Rough figures, taken from calculations and perturbed at random

formula; space group; case; method; remark; result
4H-SiC; P63mc; complex of an Al atom occupying a Si site and interstitial F; approximate HSE06; -; energy lowering upon pairing, Al_Si(-1) + F_i(+1) → Al_Si–F_i(0) 1.58 eV
monoclinic HfO2; -; vacant O site adjacent to the Sn_Hf substitutional defect; approximate HSE06; -; binding energy when E_F lies at the conduction band's bottom 0.63 eV
HfZrO4; Pc; single F atom replacing O directly beside a single Zr vacancy, an ordered alloy; approximate HSE06; "the host may rearrange around F_O–v_Zr(0); F_O–v_Zr can rearrange into a lower defect; the host may rearrange around v_Zr(-1); v_Zr can rearrange into a lower defect"; complex binding energy, F_O(+1) + v_Zr(-1) → F_O–v_Zr(0) 1.12 eV